Predictions of a model fitted to DFT for known or invented materials:

[ML-r²SCAN] crystalline Al3Pt on amorphous ZrO2 (remark: a learned potential made the glass): work per unit area to separate the interface without relaxation = 2.42 J m⁻²
[ML-r²SCAN] largely disordered CaLu on amorphous Al2O3 with 2 O/nm² between them (remark: a learned potential made the glass): work per unit area to separate the interface without relaxation = 4.04 J m⁻²
[ML-r²SCAN] MoOs in contact with a-Al₂O₃ (remark: a learned potential made the glass): work per unit area to separate the interface without relaxation = 2.31 J m⁻²
[ML-r²SCAN] Co₃Rh in contact with a-ZrO₂ (remark: a learned potential made the glass): work per unit area to separate the interface without relaxation = 1.89 J m⁻²